# Approximate values from a learned model (not first-principles results)

1. Pr₂O₂S (P-3m1): ML-HSE06 ion-clamped dielectric constant 4.6
2. La₆MnSe₂S₁₄ (P3): ML-r2SCAN and PBEsol+U ion-clamped dielectric constant 9
3. KYTi₂O₆ (C2/c): ML-HSE06 ion-clamped dielectric constant 3.3
4. KYMgSeS₂ (R3m): ML-r²SCAN ion-clamped dielectric constant 4.5
5. BaSiTe₃ (P2₁2₁2₁): ML-r2SCAN0 ion-clamped dielectric constant 7.0
6. Rb2AlReN4 (Pc): ML-r²SCAN optical dielectric constant calculated with r2SCAN 4.3
7. Al₅P₃Te₃ (Pmm2): ML-r²SCAN ion-clamped dielectric constant 7.7
8. NiW2O6 (P21/c): ML-r²SCAN ion-clamped dielectric constant 8
9. Ca₂CuScO₃Se (P4/nmm): ML-r²SCAN ion-clamped dielectric constant 5.3
10. TlHPO₃ (P2₁/c): ML-HSE06 ion-clamped dielectric constant 3.1
11. Cs₃PbCl₇ (P4/mbm): ML-r²SCAN optical dielectric constant calculated with r2SCAN 3.0
12. Ca₂GdTaO₆ (P2₁/c): ML-HSE06 ion-clamped dielectric constant 3.9
13. Al₂Si₇C₇N₂ (P3m1): ML-r²SCAN optical dielectric constant calculated with r2SCAN 6.2
14. CsLaO₂ (I4/mmm): ML-r²SCAN optical dielectric constant calculated with r2SCAN 3.7
15. CuGeSiO5 (Pnnm): ML-r2SCAN+U and HSE06 ion-clamped dielectric constant 2.9
16. CaVZnCoO6 (P4mm): ML-HSE06, on the structure from r2SCAN+U ion-clamped dielectric constant 5.6
17. LiAcPdO₃ (C2/m): ML-r²SCAN ion-clamped dielectric constant 5.6
18. Cs₄NaAl₂TlF₁₂ (P-1): ML-HSE06 ion-clamped dielectric constant 2.2
19. MgZn2CrN4 (I-42m): ML-r²SCAN optical dielectric constant calculated with r2SCAN 7.6
20. KLaNb₄O₁₂ (Pmn2₁): ML-HSE06 ion-clamped dielectric constant 4.7
21. K₂BaMnV₂O₈ (P-3m1): ML-HSE06, on the structure from r2SCAN+U ion-clamped dielectric constant 3.4
22. Ca6SnSe8 (Fm-3m): ML-HSE06 ion-clamped dielectric constant 5.3
23. CoTiWO₆ (P-31c): ML-HSE06 ion-clamped dielectric constant 5.1
24. NaAsO₂NH (R-3): ML-r²SCAN ion-clamped dielectric constant 2.6
25. CaAc2Ge5MoO17 (P-1): ML-HSE06 ion-clamped dielectric constant 3.4
26. Na₈Nb₉V₃O₃₂ (P4bm): ML-HSE06, on the structure from r2SCAN+U ion-clamped dielectric constant 4.5
27. GaRh3O6 (R-3): ML-r²SCAN ion-clamped dielectric constant 9
28. Ca2CdSi2O7 (Ima2): ML-r²SCAN ion-clamped dielectric constant 3.0
29. SiSbSe (C2): ML-r²SCAN optical dielectric constant calculated with r2SCAN 9
30. MgNbHO4 (P21/m): ML-r²SCAN ion-clamped dielectric constant 3.5
31. LaErTi₂S₃O₃ (Cmc2₁): ML-r2SCAN+U and HSE06 ion-clamped dielectric constant 6.2
32. SrLa2O4 (Pnma): ML-r2SCANh ion-clamped dielectric constant 3.9